Machine-learning estimates, not calculations

## P63/mmc Ti(10-10) on P213 RhSi(100)
ML-predicted r²SCAN+rVV10 results
work of separation W_sep: 4.03 J/m2

## Ru(0001) on KCl(100)
ML-predicted r²SCAN+rVV10 results
remark: this method failed a lab check: work of separation
work of separation W_sep: 0.46 J/m2

## PdGa(110) on Os(0001)
ML-predicted r²SCAN+rVV10 results
work of separation W_sep: 3.79 J/m2

## C2/m Ni3Sn4(001) on R-3m Bi(0001)
ML-predicted r²SCAN+rVV10 results
work of separation W_sep: 0.86 J/m2